1. Y4Cu2O9 (P-421c, tetragonal): ML-r2SCAN+U (remark: without LO-TO splitting) highest optical phonon frequency at Γ 693 cm-1
2. Ba2Sr2Al2InSbTe10 (P-1, triclinic): ML-r2SCAN+rVV10 (remark: without LO-TO splitting) highest optical phonon frequency at Γ 332 cm-1
3. AgAuGeSe3 (Cc, monoclinic): ML-r2SCAN+rVV10 (remark: without LO-TO splitting) highest optical phonon frequency at Γ 300 cm-1
4. SrZrN2 (R-3m, rhombohedral): ML-r2SCAN (remark: without LO-TO splitting) highest optical phonon frequency at Γ 589 cm-1
5. MgZnHfO4 (Imma, orthorhombic): ML-r2SCAN (remark: without LO-TO splitting) highest optical phonon frequency at Γ 686 cm-1
6. C2H5NS (C2, monoclinic): ML-r2SCAN+rVV10 (remark: without LO-TO splitting) highest optical phonon frequency at Γ 3423 cm-1
7. lithium metathioborate (LiBS2) (I-42d, tetragonal): ML-r2SCAN (remark: without LO-TO splitting) highest optical phonon frequency at Γ 685 cm-1
8. zinc tungstate (ZnWO4) (P-1, triclinic): ML-PBEsol+U (remark: without LO-TO splitting) highest optical phonon frequency at Γ 988 cm-1
9. strontium gallate (SrGa2O4) (P21, monoclinic): ML-r2SCAN+rVV10 (remark: without LO-TO splitting) highest optical phonon frequency at Γ 784 cm-1
10. Sr2CaBi2 (P-3m1, trigonal): ML-r2SCAN+rVV10 (remark: without LO-TO splitting) highest optical phonon frequency at Γ 149 cm-1
11. taeniolite (KLiMg2Si4O10F2): ML-r2SCAN (remark: without LO-TO splitting) highest optical phonon frequency at Γ 1122 cm-1
12. RbCaZrF7 (Cmcm, orthorhombic): ML-r2SCAN (remark: without LO-TO splitting) highest optical phonon frequency at Γ 577 cm-1
13. Cu7HgW8O32 (Pm-3n, cubic): ML-r2SCAN+U (remark: without LO-TO splitting) highest optical phonon frequency at Γ 979 cm-1
14. InTeO3 (P21/m, monoclinic): ML-r2SCAN (remark: without LO-TO splitting) highest optical phonon frequency at Γ 700 cm-1
15. MgNb3S6 (P6322, hexagonal): ML-r2SCAN (remark: without LO-TO splitting) highest optical phonon frequency at Γ 405 cm-1
16. BaSr3GeC3O12 (P-1, triclinic): ML-r2SCAN (remark: without LO-TO splitting) highest optical phonon frequency at Γ 1441 cm-1
17. CuZnGaS3 (C222, orthorhombic): ML-r2SCAN (remark: without LO-TO splitting) highest optical phonon frequency at Γ 364 cm-1
18. Rb6Ce3PdBr24Cl2 (P2/c, monoclinic): ML-r2SCAN+rVV10 (remark: without LO-TO splitting) highest optical phonon frequency at Γ 280 cm-1
19. Ge3TeS2 (P3m1): ML-r2SCAN+rVV10 (remark: without LO-TO splitting) highest optical phonon frequency at Γ 264 cm-1
20. K12Rb2SnHg3As8 (P21, monoclinic): ML-r2SCAN+rVV10 (remark: without LO-TO splitting) highest optical phonon frequency at Γ 236 cm-1
21. La3Hf2Sn2S3Br15 (Pnma, orthorhombic): ML-r2SCAN+rVV10 (remark: without LO-TO splitting) highest optical phonon frequency at Γ 340 cm-1
22. Cu2ZnO4 (I41/a, tetragonal): ML-r2SCAN+U (remark: without LO-TO splitting) highest optical phonon frequency at Γ 692 cm-1
23. LiNbMoO6 (P1): ML-r2SCANh (remark: without LO-TO splitting) highest optical phonon frequency at Γ 971 cm-1
24. Cs3BaBe3Sn2 (P42/mmc, tetragonal): ML-r2SCAN (remark: without LO-TO splitting) highest optical phonon frequency at Γ 697 cm-1
25. V4Si5As3 (P4mm, tetragonal): ML-r2SCAN+rVV10 (remark: without LO-TO splitting) highest optical phonon frequency at Γ 438 cm-1
26. SrCaTeSe (Fddd): ML-r2SCAN+rVV10 (remark: without LO-TO splitting) highest optical phonon frequency at Γ 195 cm-1
27. AuCr2HS4 (P-6m2, hexagonal): ML-HSE06 (remark: without LO-TO splitting) highest optical phonon frequency at Γ 1068 cm-1
28. Mg8Ga8Sb2As7P7 (Cm, monoclinic): ML-r2SCAN (remark: without LO-TO splitting) highest optical phonon frequency at Γ 372 cm-1
29. Ba4MgNi7F24 (P-31m, trigonal): ML-r2SCAN+U (remark: without LO-TO splitting) highest optical phonon frequency at Γ 517 cm-1
30. Sr4Bi2O (I4mm, tetragonal): ML-r2SCAN+rVV10 (remark: without LO-TO splitting) highest optical phonon frequency at Γ 280 cm-1
31. ZnBe4O5 (Amm2): ML-r2SCAN (remark: without LO-TO splitting) highest optical phonon frequency at Γ 907 cm-1
32. AgGaTi2O6 (C2/m, monoclinic): ML-PBEsol (remark: without LO-TO splitting) highest optical phonon frequency at Γ 769 cm-1